Surrogate-model predictions

At the surrogate HSE06 level, the nearest-neighbour configuration of an interstitial N atom and one Y atom in place of a host Hf atom in monoclinic HfO2 shows a charge-neutral pair binding energy of 2.6 eV.

At the ML-predicted HSE level, vanadium in an interstitial position neighboring arsenic on a lattice site in Si-I shows a pair binding energy for neutral defects (positive = bound) of 0.49 eV.